1L SnSe in contact with Zn(10-10); ML-r2SCAN+rVV10 with HSE06 band edges (remark: this method failed a lab check); n-type Schottky barrier height 0.74 eV
W–Mg–O glass (20.4 at.% W, 9.2 at.% Mg and 70.4 at.% O); ML-r2SCAN+rVV10 (remark: a learned potential made the glass); Young's modulus E 47.6 GPa
Cu2BeSiTe4 (I-42m), lithium dopant on a beryllium site; ML-r2SCAN+rVV10 with HSE06 band edges (remark: further charges may be stable); charge-state transition level (0/−1) referenced to the VBM 0.03 eV
PdCu4Al2 (I4/mmm); ML-r2SCAN meta-GGA; bulk modulus B_0 152 GPa
amorphous Ag60Si30Zn10 oxide; ML-r2SCAN+rVV10 (remark: a learned potential made the glass); ΔE_form -1.65 eV/atom
La2Co2GaC (Immm), neutral C vacancy, C-rich; ML-r2SCAN meta-GGA; formation energy E_f 1.57 eV
HfZrC (F-43m), (211) surface; ML-DFT (PBEsol); E_vac − E_F 3.46 eV
Sr4RhGa (C2/c); ML-r2SCAN meta-GGA; Drude plasma frequency 1.97 eV